# ML estimates for real and hypothetical materials (not simulated directly)

[ML-DFT (r2SCAN)] a-SiO₂/a-HfO₂ interface with Al–Te oxide interlayer (cation ratio 75:25) (remark: a learned potential made the glass; this method failed a lab check; the HfO2 is largely crystalline): threshold-voltage change (ΔV_TH) = -0.069 V
[ML-r²SCAN+rVV10] amorphous C38Si42N20 at 2.965 g/cm³ (remark: a learned potential made the glass): formation energy E_f = -0.12 eV/atom
[ML-r²SCAN+rVV10] glassy Sb₂₆Ge₂₅Sn₂₅Se₂₄ (remark: a learned potential made the glass): material density = 5.69 g cm⁻³
[ML-DFT (r2SCAN)] amorphous SiO2/HfO2 with an oxide layer of 75% U and 25% Ga (remark: a learned potential made the glass; this method failed a lab check; the HfO2 is largely crystalline): threshold-voltage change (ΔV_TH) = -0.130 V